Surrogate-model predictions

| Compound | Space group | Case | Theory | Remark | Result |
|---|---|---|---|---|---|
| zinc-blende SiGe | #216 | Cr(i)-O(i), an ordered alloy | estimated HSE | shallow levels aren't counted | transition level above valence band (+2/+1) 0.14 eV |
| ZB gallium(III) arsenide | - | Fe(Ga)-Nb(Ga) | ML-HSE | - | binding energy (positive if they attract) (Fe_Ga(-1) + Nb_Ga(+1) → Fe_Ga–Nb_Ga(0)) 0.41 eV |
| 4H-SiC | P63mc | Mo on C's site next to interstitial H | ML-estimated HSE | - | binding energy (positive if they attract) (Mo_C(+2) + H_i(+1) → Mo_C–H_i(+3)) -0.29 eV |
| monoclinic hafnia | - | Ba(Hf)-Se(O) | ML-estimated HSE | - | binding energy (positive if they attract) (Ba_Hf(-2) + Se_O(+2) → Ba_Hf–Se_O(0)) 2.14 eV |
| c-boron nitride | - | Be(B)-Mo(B) | surrogate HSE | shallow levels aren't counted | transition level above valence band (0/-1) 4.49 eV |
| wurtzite aluminum nitride | - | Ag(Al)-Fe(i) | ML-predicted HSE | - | binding energy (positive if they attract) (Ag_Al(-1) + Fe_i(+2) → Ag_Al–Fe_i(+1)) 2.24 eV |
| aluminum oxide | #12 | diffusion of the Cd(Al)-V(Al) complex, θ-phase, triply negative | ML-HSE | - | migration barrier 2.38 eV |
| ZnS | F-43m | Pd migration by the interstitial mechanism, zinc-blende, charge +1 | ML-r²SCAN | - | migration barrier 0.31 eV |
| beta-silicon nitride | #176 | Al(Si)-La(Si) | surrogate HSE | shallow levels aren't counted | transition level above valence band (+1/0) 0.35 eV |
| magnesia | #225 | Fe(Mg)-P(O) | ML-predicted HSE | - | binding energy (positive if they attract) (Fe_Mg(+1) + P_O(+2) → Fe_Mg–P_O(+3)) 0.4 eV |
| BeO | P63mc | Br migration by the interstitial mechanism, wurtzite, charge +1 | surrogate r²SCAN | - | migration barrier 1.86 eV |
| β-Ga2O3 | C2/m | Sr on Ga's site next to interstitial H | ML-HSE | - | binding energy (positive if they attract) (between neutral defects) 4.04 eV |